Estimated by a model fitted to DFT

- nickel(110) covered by TiRu(110): surrogate r²SCAN+rVV10 work of separation (WoS) 5.07 J/m^2
- barium hydride iodide (001) covered by hafnium dihydride (112): surrogate r²SCAN+rVV10 (remark: this method failed a lab check: work of separation) work of separation (WoS) 0.42 J/m^2
- lithium phosphide (0001) covered by nickel arsenide (10-10): surrogate r²SCAN+rVV10 (remark: this method failed a lab check: work of separation) work of separation (WoS) 1.02 J/m^2
- P6/mmm YCu5(10-10) on P6/mmm TaB2(10-12): surrogate r²SCAN+rVV10 work of separation (WoS) 3.3 J/m^2
- Ti₄O₅(001) covered by ruthenium aluminide (100): surrogate r²SCAN+rVV10 work of separation (WoS) 4.09 J/m^2
- scandium vanadate (110) covered by MgAu(110): surrogate r²SCAN+rVV10 (remark: this method failed a lab check: work of separation) work of separation (WoS) 0.88 J/m^2
- strontium orthovanadate (0001) covered by PdCoO₂(0001): surrogate r²SCAN+rVV10 (remark: this method failed a lab check: work of separation) work of separation (WoS) 1.36 J/m^2
- magnesium silicon arsenide (101) covered by beryllium(0001): surrogate r²SCAN+rVV10 (remark: this method failed a lab check: work of separation) work of separation (WoS) 1.03 J/m^2
- thorium diselenide (001) covered by osmium(10-10): surrogate r²SCAN+rVV10 (remark: this method failed a lab check: work of separation) work of separation (WoS) 2.4 J/m^2
- dimolybdenum carbide (010) covered by Ir₃Si(101): surrogate r²SCAN+rVV10 work of separation (WoS) 5.04 J/m^2
- cubic zinc sulfide (100) covered by sodium magnesium fluoride (101): surrogate r²SCAN+rVV10 work of separation (WoS) 0.76 J/m^2
- PdCu₃(111) covered by TbHg(100): surrogate r²SCAN+rVV10 work of separation (WoS) 3.06 J/m^2
- platinum(111) covered by yttrium sesquicarbide (110): surrogate r²SCAN+rVV10 work of separation (WoS) 3.6 J/m^2
- lanthanum oxybromide (001) covered by cadmium telluride (100): surrogate r²SCAN+rVV10 work of separation (WoS) 0.19 J/m^2
- lanthanum fluorosulfide (001) covered by niobium diantimonide (20-1): surrogate r²SCAN+rVV10 (remark: this method failed a lab check: work of separation) work of separation (WoS) 0.46 J/m^2
- strontium(001)/gallium oxide (100) (β-gallia structure) stack: surrogate r²SCAN+rVV10 (remark: this method failed a lab check: a work of adhesion's change between two substrates) interfacial cleavage energy 1.13 J/m^2
- P4/nmm SrTiN2(001) on I-4 Cu2ZnSnS4(100): surrogate r²SCAN+rVV10 work of separation (WoS) 0.79 J/m^2
- P4/mbm Mo3B2(110) on P63/mmc WS2(0001): surrogate r²SCAN+rVV10 (remark: this method failed a lab check: work of separation) work of separation (WoS) 1.4 J/m^2
- ditungsten carbide (010) covered by gold(110): surrogate r²SCAN+rVV10 work of separation (WoS) 3.25 J/m^2
- copper(110) covered by Co₂FeAl(110): surrogate r²SCAN+rVV10 work of separation (WoS) 3.41 J/m^2
- arsenic telluride (100) covered by titanium aluminide (101): surrogate r²SCAN+rVV10 (remark: this method failed a lab check: work of separation) work of separation (WoS) 1.71 J/m^2
- scandium(0001)/tungsten disilicide (101) (molybdenum disilicide structure) stack: surrogate r²SCAN+rVV10 (remark: this method has passed no lab check, and failed one on pairs that react) interfacial cleavage energy 3.93 J/m^2
- I4/mmm TiAl3(001) on Pnnm PtGe2(010): surrogate r²SCAN+rVV10 work of separation (WoS) 2.94 J/m^2
- P63/mmc Co(10-10) on Fm-3m KF(100): surrogate r²SCAN+rVV10 (remark: this method failed a lab check: work of separation) work of separation (WoS) 0.42 J/m^2
- PdCu₃(110) covered by HoTl(110): surrogate r²SCAN+rVV10 work of separation (WoS) 3.35 J/m^2
- nickel(111) covered by Nb₂Se(100): surrogate r²SCAN+rVV10 work of separation (WoS) 3.08 J/m^2
- tungsten disulfide (0001) covered by neodymium oxychloride (001): surrogate r²SCAN+rVV10 work of separation (WoS) 0.23 J/m^2
- I41/amd YSi2(001) on P63/mmc Ru(0001): surrogate r²SCAN+rVV10 work of separation (WoS) 4.06 J/m^2
- scandium monotelluride (10-10) covered by nickel monoaluminide (110): surrogate r²SCAN+rVV10 work of separation (WoS) 0.99 J/m^2
- Cmcm Hf3AlN(001) on P63/mmc Dy(10-11): surrogate r²SCAN+rVV10 work of separation (WoS) 2.71 J/m^2
- Pd₂Ge(10-10) covered by ruthenium(0001): surrogate r²SCAN+rVV10 work of separation (WoS) 3.62 J/m^2
- hafnium disulfide (0001) covered by Na₃OCl(100): surrogate r²SCAN+rVV10 work of separation (WoS) 0.48 J/m^2